These calculated values have been blurred a little, so none is exact.

The approximate r2SCAN prediction for the energy barrier for migration within the (0 0 1) plane of Sb diffusing interstitially in hexagonal La2O3 (singly negative) is 0.7 eV.
Next is C migration by the interstitial mechanism in AlN (P63mc, wurtzite, charge +2), where approximate r2SCAN puts the energy barrier for migration within the (0 0 1) plane at about 1.70 eV.
The migration barrier in all three dimensions obtained with approximate r2SCAN for migration of the Ge_Ni–V_Ni pair in fcc Ni is about 0.79 eV.
Note that the approximate r2SCAN migration energy along [0 0 1] for Cu diffusing interstitially in zircon-type HfSiO4 (singly positive) is 0.46 eV.
Q: What is the approximate HSE06 migration barrier in all three dimensions for migration of the Y_Sn–V_Sn pair in rutile SnO2 (net charge -5) (remark: r2SCAN's barrier changed by -0.40 eV from the smaller supercell to the larger, so it may not be converged in the cell's size; The guest and the vacancy have formal charges of one sign, so they may repel, and be kept together only by the definition)? A: 2.8 eV.
The migration barrier in all three dimensions for migration of the B_Y–V_Y pair in bixbyite Y2O3 (triply negative), according to approximate HSE06, is about 2.0 eV.
For Au migration by the interstitial mechanism in ZnTe (F-43m, zinc-blende, charge -1), the approximate r2SCAN migration barrier in all three dimensions is about 0.89 eV.
The approximate HSE06 migration barrier in all three dimensions for Ca diffusing interstitially in diamond-cubic Ge (doubly positive) is 1.3 eV.
Result for Au diffusing interstitially in rutile SnO2 (singly positive), approximate r2SCAN level, migration energy along [0 0 1]: about 0.1 eV.
For the migration barrier in all three dimensions of Co migration by the vacancy mechanism in Au (Fm-3m, fcc, on Au's site, paired with a vacancy of Au), approximate r2SCAN yields about 0.57 eV.
Q: What is the approximate HSE06 migration barrier in all three dimensions for migration of the P_N–V_N pair in wurtzite GaN (singly positive)? A: about 3.85 eV.
For the migration energy along [0 1 0] of Sb migration by the interstitial mechanism in GeO2 (P42/mnm, rutile, charge +5), approximate HSE06 yields 2.32 eV.
The approximate HSE06 prediction for the energy barrier for migration within the (0 0 1) plane of Ca migration by the interstitial mechanism in La2O3 (P-3m1, hexagonal, charge +2) is 1.63 eV.
Note on migration of the Si_Al–V_Al pair in wurtzite AlN (doubly negative): energy barrier for migration within the (0 0 1) plane with approximate HSE06 is about 3.32 eV.
With exchange and correlation described by approximate HSE06, the migration energy along [0 1 0] for S diffusing interstitially in β-Ga2O3 (net charge 0) is about 0.5 eV.
Approximate HSE06 puts the migration energy along [0 0 1] for migration of the Ga_Sn–V_Sn pair in rutile SnO2 (net charge -5) (remark: r2SCAN's barrier changed by -0.32 eV from the smaller supercell to the larger, so it may not be converged in the cell's size; The guest and the vacancy have formal charges of one sign, so they may repel, and be kept together only by the definition) at 1.61 eV.
